Rough figures, taken from calculations and perturbed at random

* monoclinic HfO2, F on O's site next to S on O's site: approximate HSE06 (remark: a level of F_O–S_O may be missing) position of the +1/-1 level above the VBM 5.72 eV
* α-Al2O3, C on Al's site next to La on Al's site: approximate HSE06 (remark: C_Al–La_Al(-4) has rearranged away from the named sites; the host may rearrange around C_Al–La_Al(-4); C_Al–La_Al(-4) may not be converged; C_Al–La_Al(-5) can rearrange into a lower defect; C_Al–La_Al(-5) has rearranged away from the named sites; the host may rearrange around C_Al–La_Al(-5); C_Al–La_Al(-5) may not be converged) transition level above valence band (-4/-5) 6.56 eV
* 4H-SiC, Ga at a site normally held by Si with the Be-on-Si substitution as its nearest neighbour: approximate HSE06 E(-1/-2) − E_VBM 1.11 eV